# Surrogate-model predictions for real and hypothetical materials

Q: What does ML-r2SCAN meta-GGA give for the Fe_Ge + Ge_Fe antisite pair in PrY<sub>7</sub>Fe<sub>8</sub>Ge<sub>8</sub> (R3m) (charge: 0)?
A: The energy cost of swapping two nearby atoms is 1.29 eV.

Task: estimate the ML-r2SCAN meta-GGA result for the Ge_Sn + Sn_Ge antisite pair in ordered Sn<sub>0.5</sub>Ge<sub>0.5</sub>S<sub>2</sub> (I4<sub>1</sub>md) (charge: 0).
Answer: energy cost of swapping two nearby atoms -0.03 eV

Task: estimate the ML-r2SCAN meta-GGA result for the Sr_La + La_Sr antisite pair in SrLaC<sub>4</sub> (P4/mmm) (charge: 0).
Answer: energy cost of swapping two nearby atoms 0.24 eV

Q: What does ML-r2SCAN+rVV10 give for As and Ga on each other's sites in Ga4AsP3 (Amm2) (charge: 0)?
A: The energy cost of swapping two nearby atoms is 2.92 eV.

Task: estimate the ML-r2SCAN+rVV10 result for Se and Sn on each other's sites in SnSe (Pnma) (charge: 0).
Answer: energy cost of swapping two nearby atoms 3.18 eV

Q: What does ML-r2SCAN+rVV10 give for Pd and Sn on each other's sites in Al2SnBi4Te6PdSe2 (P21/c) (charge: 0)?
A: The energy cost of swapping two nearby atoms is 1.42 eV.

Q: What does ML-r2SCAN meta-GGA give for the Al_Zn + Zn_Al antisite pair in ThZnAl<sub>2</sub> (P4/nmm) (charge: 0)?
A: The energy cost of swapping two nearby atoms is 0.16 eV.

Task: estimate the ML-r2SCAN meta-GGA result for the Ga_Ti + Ti_Ga antisite pair in TiGaP (Pnma) (charge: 0).
Answer: energy cost of swapping two nearby atoms 2.41 eV

Task: estimate the ML-r2SCAN meta-GGA result for the Cu_In + In_Cu antisite pair in Cu<sub>2</sub>In<sub>3</sub> (I4/mmm) (charge: 0).
Answer: energy cost of swapping two nearby atoms 1.07 eV

Task: estimate the ML-r2SCAN meta-GGA result for Pd and Hf on each other's sites in Pd2HfO5 (Imm2) (charge: 0).
Answer: energy cost of swapping two nearby atoms 0.83 eV

Q: What does ML-r2SCAN meta-GGA give for the Al_Zn + Zn_Al antisite pair in ZnAlAsS (R3m) (charge: 0)?
A: The energy cost of swapping two nearby atoms is 0.54 eV.

Q: What does ML-r2SCAN meta-GGA give for the Ag_Hg + Hg_Ag antisite pair in Ag<sub>2</sub>HgSiSe<sub>4</sub> (P1) (charge: 0)?
A: The energy cost of swapping two nearby atoms is 0.14 eV.

Task: estimate the ML-r2SCAN meta-GGA result for the Ni_Pt + Pt_Ni antisite pair in Ni<sub>7</sub>PtIr<sub>8</sub> (P-1) (charge: 0).
Answer: energy cost of swapping two nearby atoms -0.25 eV

Q: What does ML-r2SCAN meta-GGA give for the Sc_W + W_Sc antisite pair in Sc<sub>6</sub>WO<sub>12</sub> (R-3) (charge: 0)?
A: The energy cost of swapping two nearby atoms is 1.43 eV.

Task: estimate the ML-r2SCAN meta-GGA result for the H_O + O_H antisite pair in C<sub>7</sub>H<sub>8</sub>ClNO<sub>3</sub>S (Cc) (charge: 0).
Answer: energy cost of swapping two nearby atoms 1.41 eV

Q: What does ML-r2SCAN+rVV10 give for the As_Te + Te_As antisite pair in In<sub>4</sub>GeAs<sub>2</sub>Te (I-42m) (charge: 0)?
A: The energy cost of swapping two nearby atoms is 0.02 eV.